Surrogate-model predictions

D03 LaMg$_3$(110) on top of cubic vanadium dihydride (110) by ML-predicted r2SCAN+rVV10 → ideal work of separation (W$_{sep}$) 2.35 J/m^2
orthorhombic Ru$_2$Si(001) on top of orthorhombic scandium monogermanide (111) by ML-predicted r2SCAN+rVV10 → ideal work of separation (W$_{sep}$) 3.25 J/m^2
Pm-3m YPd3(111) on Pnma SrCO3(001) by ML-predicted r2SCAN+rVV10 (remark: this method failed a lab check: work of separation) → ideal work of separation (W$_{sep}$) 1.17 J/m^2
bcc tungsten(100) on top of hexagonal Zr$_5$Ge$_3$(10$\bar{1}$0) by ML-predicted r2SCAN+rVV10 → ideal work of separation (W$_{sep}$) 4.84 J/m^2